Predictions of a model fitted to DFT for real and hypothetical materials (not first-principles results)

YGaS3 [Cmc21] | ML-r2SCAN+rVV10 shifted to the HSE06 gap | long-wavelength limit of the optical refractive index n_∞ 2.32
O12 P4 Pd1 Sr1 [No. 15] | ML-r2SCAN shifted to the HSE06 gap | long-wavelength limit of the optical refractive index n_∞ 1.61